La3Sc9Tl7Hg2 [Pm-3m] by ML-PBEsol+SOC => resistivity at 300 K 114 μΩ cm